Estimated by a model fitted to DFT

Calculations on P63mc ZnO(10-10) on P21 HfZrO4(10-2) [ferroelectric hafnia (210)] with estimated r²SCAN+rVV10 yield a work of separation of 1.7 J m⁻².

With estimated r²SCAN+rVV10, we obtain for Ag (100) [Fm$\bar{3}$m] on top of TiGa$_3$ (101) [I4/mmm] a work of separation of 2.1 J m⁻².